Rough figures, taken from calculations and perturbed at random.

Density functional theory with approximate HSE06 puts the (+2/+1) thermodynamic transition level below the conduction band edge for a defect pair of a F-for-O substitution and a N-for-O substitution in magnesium oxide (MgO) at about 6.31 eV.
We report the approximate HSE06 (0/-2) thermodynamic transition level below the conduction band edge for an oxygen–zinc divacancy in IGZO (InGaZnO₄) (P2/m, compositionally ordered alloy) (remark: at or just beyond a band edge in HSE06) as -0.05 eV.
System: a defect pair of an Al-for-Ge substitution and a F-for-O substitution in α-quartz germanium dioxide (P3₁21); functional: approximate HSE06; (+1/0) thermodynamic transition level below the conduction band edge: 5.11 eV.
For a system consisting of a defect pair of C at a substitutional site and Pt at a substitutional site in silicon (Si), the approximate HSE06 (0/-1) thermodynamic transition level below the conduction band edge is about 0.18 eV.
The approximate HSE06 (0/-1) thermodynamic transition level below the conduction band edge for a defect pair of a Ca-for-Ga substitution and a Cd-for-Ga substitution in gallium nitride (GaN) is about 3.21 eV.
Method: approximate HSE06; property: (+2/0) thermodynamic transition level below the conduction band edge; structure: a defect pair of a Hf-for-Al substitution and a H interstitial defect in theta-alumina; value: 3.10 eV.
The approximate HSE06 number for the (-2/-4) thermodynamic transition level below the conduction band edge of a defect pair of a Sn-for-Si substitution and a Si vacancy defect in α-quartz silica (remark: Sn_Si–v_Si(-2) can rearrange into a lower defect; Sn_Si–v_Si(-2) may not be converged; Sn_Si–v_Si(-4) may not be converged; Sn_Si–v_Si can rearrange into a lower defect) is about 1.8 eV.
Approximate HSE06 puts the (+3/+2) thermodynamic transition level below the conduction band edge for a defect pair of a P-on-In antisite and a Se-for-P substitution in indium phosphide (InP) (remark: at or just beyond a band edge in HSE06) at about 1.3 eV.
For the (0/-2) thermodynamic transition level below the conduction band edge for Mg on Ti's site in anatase TiO2 (I41/amd), the approximate HSE06 value is about 2.0 eV.
Note that the approximate HSE06 (+2/+1) thermodynamic transition level below the conduction band edge for a defect pair of a Sc-for-Mg substitution and an O vacancy defect in magnesium oxide (MgO) is about 3.19 eV.
The predicted (-1/-2) thermodynamic transition level below the conduction band edge for a defect pair of a Ca-for-Al substitution and an Al vacancy defect in aluminum nitride (AlN) (remark: the host may rearrange around Ca_Al–v_Al(-1); Ca_Al–v_Al can rearrange into a lower defect), using approximate HSE06, is 3.09 eV.
Based on approximate HSE06, the (+1/0) thermodynamic transition level below the conduction band edge for an oxygen divacancy in magnesium oxide (MgO) is estimated at about 1.9 eV.
With exchange and correlation described by approximate HSE06, the (0/-1) thermodynamic transition level below the conduction band edge for Be on Ga's site next to Fe on Ga's site in wurtzite GaN (P63mc) is about 3.1 eV.
Checked the approximate HSE06 (-2/-4) thermodynamic transition level below the conduction band edge for a defect pair of a Mg-for-Hf substitution and a Sn-for-Hf substitution in monoclinic hafnium oxide and got about 0.95 eV.
For B on Ga's site next to Li on Ga's site in wurtzite GaN (P63mc) (remark: the host may rearrange around B_Ga–Li_Ga(+1)), the approximate HSE06 (+1/0) thermodynamic transition level below the conduction band edge is about 3.0 eV.
Entry for a defect pair of a Hf-for-Ga substitution and a Ga vacancy defect in beta-gallium oxide (remark: Hf_Ga–v_Ga can rearrange into a lower defect): approximate HSE06 (0/-2) thermodynamic transition level below the conduction band edge = about 1.95 eV.
